Formula & Symmetry & Functional & Remark & Result \\
\hline
crystalline MoWC$_{2}$/a-Al$_{2}$O$_{3}$ & - & ML-r²SCAN & a learned potential made the glass & unrelaxed work of separation 0.96 J/m² \\
HfLaP & #62 & ML-r²SCAN & without LO-TO splitting & top zone-centre optical mode 285 cm^-1 \\
W(110)–TiSi(110) interface & - & ML-r2SCAN+rVV10 & this method failed a lab check & ideal work of separation (W$_{sep}$) 4.13 J/m² \\
amorphous Ge$_{27}$Se$_{57}$Te$_{16}$ & - & ML-r2SCAN with HSE06's shift & a learned potential made the glass; this method failed a lab check & estimated E$_{g}$ (Tauc) 1.34 eV \\